Q: What does ML-r2SCAN + SOC give for Sn3TeSeS [#11]?
A: The coefficient α of the linear-in-k spin splitting in the conduction band is 0.0000 eV Å.

Task: estimate the ML-r2SCAN + SOC result for CsScGeS4 [#11].
Answer: coefficient α of the linear-in-k spin splitting in the conduction band 0.0000 eV Å

Q: What does ML-r2SCAN + SOC give for Li2MgGeSe4 [#121]?
A: The coefficient α of the linear-in-k spin splitting in the conduction band is 0.0684 eV Å.

Q: What does ML-r2SCAN + SOC give for TlBiCdBr6 [P-31c]?
A: The coefficient α of the linear-in-k spin splitting in the conduction band is 0.0000 eV Å.

Task: estimate the ML-r2SCAN + SOC result for ordered Sn0.5Ge0.5VO4 [#12].
Answer: coefficient α of the linear-in-k spin splitting in the conduction band 0.0000 eV Å

Q: What does ML-r2SCAN + SOC give for Pb2ZrO5 [#139]?
A: The coefficient α of the linear-in-k spin splitting in the conduction band is 0.0000 eV Å.

Q: What does ML-r2SCAN + SOC give for RbPbBr2Cl [#140]?
A: The coefficient α of the linear-in-k spin splitting in the conduction band is 0.0000 eV Å.

Q: What does ML-r2SCAN + SOC give for Tl2Mg(SO4)2·6H2O [#14]?
A: The coefficient α of the linear-in-k spin splitting in the conduction band is 0.0000 eV Å.

Q: What does ML-r2SCAN + SOC give for BaNi2(PO4)2 [#148]?
A: The coefficient α of the linear-in-k spin splitting in the conduction band is 0.0000 eV Å.

Task: estimate the ML-r2SCAN + SOC result for RhPSe4 [#115].
Answer: coefficient α of the linear-in-k spin splitting in the conduction band 0.0934 eV Å

Q: What does ML-r2SCAN + SOC give for dilithium carbonate (Li2CO3) [#12]?
A: The coefficient α of the linear-in-k spin splitting in the conduction band is 0.0000 eV Å.

Task: estimate the ML-r2SCAN + SOC result for (NH4)2TeO4 [#62].
Answer: coefficient α of the linear-in-k spin splitting in the conduction band 0.0000 eV Å